These calculated values have been blurred a little, so none is exact.

Here the binding energy E_b (neutral defects, > 0 is attractive) for the complex formed by a silicon antisite on the hafnium site and an oxygen vacancy in hafnium silicate (No. 141) is given by approximate HSE as 0.35 eV.
Evaluating the binding energy E_b (neutral defects, > 0 is attractive) for the complex formed by a fluorine-for-oxygen substitution and a fluorine-for-oxygen substitution in m-zirconia with approximate HSE gives about 0.01 eV.
Turning to the complex formed by a hafnium-for-gallium substitution and a hafnium-for-gallium substitution in beta-gallium oxide, the approximate HSE binding energy E_b (neutral defects, > 0 is attractive) amounts to 0.02 eV.
System: the complex formed by a beryllium-for-gallium substitution and a fluorine-for-oxygen substitution in beta-gallium oxide (No. 12); functional: approximate HSE; binding energy E_b (neutral defects, > 0 is attractive): 4.4 eV.
The entry for the complex formed by a magnesium-for-zinc substitution and an oxygen vacancy in wurtzite zinc oxide (No. 186) records the approximate HSE binding energy E_b (neutral defects, > 0 is attractive) as about -0.52 eV.
Using approximate HSE, we find that the binding energy E_b (neutral defects, > 0 is attractive) for the complex formed by a phosphorus-for-silicon substitution and a tin-for-germanium substitution in zincblende Si0.5Ge0.5 (No. 216, compositionally ordered alloy) (remark: P_Si–Sn_Ge(+1) can rearrange into a lower defect; P_Si(+1) can rearrange into a lower defect; Sn_Ge(0) can rearrange into a lower defect) is about 0.10 eV.
For the binding energy E_b (neutral defects, > 0 is attractive) for the complex formed by arsenic at a substitutional site and a hydrogen interstitial defect in germanium-I, the approximate HSE value is about 1.19 eV.
The predicted binding energy E_b (neutral defects, > 0 is attractive) for the complex formed by a nitrogen-for-oxygen substitution and a hydrogen interstitial defect in monoclinic gallium oxide, using approximate HSE, is 3.30 eV.
The approximate HSE binding energy E_b (neutral defects, > 0 is attractive) for the complex formed by a lanthanum-for-hafnium substitution and a strontium-for-hafnium substitution in ordered Hf0.5Zr0.5O2 (No. 7, compositionally ordered alloy) is about 0.06 eV.
We report the approximate HSE binding energy E_b (neutral defects, > 0 is attractive) for the complex formed by a scandium-for-hafnium substitution and a lithium interstitial defect in monoclinic hafnium oxide (No. 14) as 5.23 eV.
